{"formula": "amorphous Si0.41Al0.33B0.26O1.705", "xc": "ML-r²SCAN", "remark": "a learned potential made the glass", "dielectric constant κ (static)": 4.69}
{"formula": "scheelite ZrGeO4", "case": "point defect Nb_Zr", "xc": "ML-DD-RSH-CAM", "remark": "further charges may be stable", "charge-state transition level (+/0) referenced to the VBM [eV]": 3.87}
{"formula": "orthorhombic ScZnAl2", "sg": "Cmcm", "xc": "ML-r²SCAN", "plasma frequency [eV]": 4.34}
{"formula": "orthorhombic Rb6TaNb5O18", "sg": "Pmm2", "xc": "ML-HSE06", "predicted bandgap [eV]": 3.27}
{"formula": "a-SiO2/a-HfO2 (oxide layer: 50% Y + 50% Ta)", "xc": "ML-r²SCAN", "remark": "a learned potential made the glass; this method failed a lab check; the HfO2 is largely crystalline", "change in threshold voltage [V]": -0.194}
{"formula": "amorphous Ga0.9B0.1O1.5 deposited on 1L-MoS2", "xc": "ML-r2SCAN with hybrid band edges", "remark": "a learned potential made the glass; this method failed a lab check", "ΔE_c (Ga0.9B0.1O1.5 minus MoS2) [eV]": 0.36}
{"formula": "amorphous Nb0.69Ti0.23Si0.08", "xc": "ML-r²SCAN", "remark": "a learned potential made the glass; the modulus is about 15% above a fully relaxed glass's", "Young's modulus [GPa]": 111}
{"formula": "CaLa2N", "sg": "Ama2", "xc": "ML-r²SCAN", "mean linear CTE at 300 K [ppm/K]": 11.4}
{"formula": "trigonal MnTcSbO7", "sg": "P-3", "xc": "ML-r2SCAN+U+rVV10", "predicted bandgap [eV]": 1.76}
{"formula": "triclinic Zr6Mn18Ir3Pt13(100)", "sg": "P1", "xc": "ML-r²SCAN", "surface energy γ [J m-2]": 1.90}
{"formula": "Ge/Si0.28125Ge0.71875 on Si0.875Ge0.125(001)", "xc": "ML-HSE06+SOC", "remark": "this method failed a lab check", "conduction band offset of Si0.28125Ge0.71875 with respect to Ge [eV]": -0.13}
{"formula": "rhombohedral Ge4As2Te7(11-20)", "sg": "R3m", "xc": "ML-r2SCAN+rVV10", "surface energy γ [J m-2]": 0.42}
{"formula": "monolayer BiOBr on VSe2", "xc": "ML-r2SCAN+rVV10", "W_ad (unrelaxed) [J m-2]": 0.24}
{"formula": "orthorhombic TlCrPa2O8", "sg": "Cmmm", "case": "point defect V_Pa^0, Pa-rich", "xc": "ML-r2SCAN+U", "E_form [eV]": 14.19}
{"formula": "VBr3", "sg": "P-1", "case": "V migration by the vacancy mechanism, charge: 2, path: the easiest", "xc": "ML-HSE06 on a learned potential's paths", "E_m [eV]": 1.09}
{"formula": "Al3Sc(111)/B-terminated aluminium diboride-type ZrB2(0001)", "xc": "ML-r2SCAN+rVV10", "remark": "this method failed a lab check", "work of separation [J m-2]": 4.02}